Estimates, from a fitted model

Each compound, then its ML-estimated thermal conductivity κ [W/m·K]
C2/m PtSe2O8: 7.2
FeNbAs: 9.7
MgBiS: 2.38
Co12Pr2As7: 2.03
Cd0.59Hg0.41Se: 1.22
ZrCdS3: 1.72
Ni2As2S7: 3.79
Fe2.25Mn0.75Sn0.82Si0.18: 5.7
AgGa2NaSe4: 0.87
Zr0.9Hf0.1O2: 4.56
CrAs2: 6.4
Sn3N3.98O0.02: 29.9
Cr0.85Mo0.15B2: 32.9
Zn3TeS2: 5.3
CuBi0.94Sb0.06SCl2: 0.75
LiZnF3: 3.65
Ca2.88Fe0.072Mg0.018Mn0.03Al2Si3O12: 6.8
Ir7Ga: 59
GdSBr: 1.36
Mn5P3ClO9: 2.59
Fe5Sc3O12: 7.8
Ge0.9956Se0.96S0.04: 1.59
W5Er2O13: 3.93
Zr2La2S7: 1.08